compound	space group	functional	remark	spin polarisation of current [%]
rhombohedral Au<sub>3</sub>WRu<sub>3</sub>Fe<sub>8</sub>V<sub>2</sub>Zr	R3m	ML-DFT (r2SCAN)	-	23
tetragonal Ba<sub>8</sub>Co	I4/mmm	ML-DFT (r2SCAN)	-	10
tetragonal Pd<sub>18</sub>Sn<sub>2</sub>CuZnMn<sub>2</sub>	P4/mmm	ML-DFT (r2SCAN)	-	17
orthorhombic PdCoGa<sub>2</sub>TaSc	Imm2	ML-DFT (r2SCAN)	-	7
tetragonal Co<sub>5</sub>B<sub>2</sub>P	I4/mcm	ML-DFT (r2SCAN)	-	44
hexagonal Ru<sub>4</sub>MoZn<sub>3</sub>VSc<sub>3</sub>	P-6m2	ML-DFT (r2SCAN)	-	-3
orthorhombic Fe<sub>2</sub>TbSrO<sub>6</sub>	Cmme	ML-r²SCAN+U	4f moments left out	97
rhombohedral Cu<sub>2</sub>NiSr<sub>6</sub>	R-3	ML-DFT (r2SCAN)	-	-3
TiCo4Pt	F-43m	ML-DFT (r2SCAN)	-	45
Sm2Fe17Se3	R-3m	ML-DFT (r2SCAN)	4f moments left out	61
LaMnGa2	Cmcm	ML-DFT (r2SCAN)	-	12
tetragonal AuIr<sub>2</sub>Pd	P4/mmm	ML-DFT (r2SCAN)	-	5
orthorhombic Au<sub>3</sub>PtIr<sub>8</sub>Hf<sub>6</sub>Y<sub>6</sub>	Cmcm	ML-DFT (r2SCAN)	-	6
rhombohedral Cu<sub>9</sub>LaNa<sub>2</sub>	R-3m	ML-DFT (r2SCAN)	-	1
tetragonal Zn<sub>2</sub>Rh<sub>9</sub>Mn	P4/mmm	ML-DFT (r2SCAN)	-	3
cubic MgMoTa<sub>2</sub>	Fm-3m	ML-DFT (r2SCAN)	-	3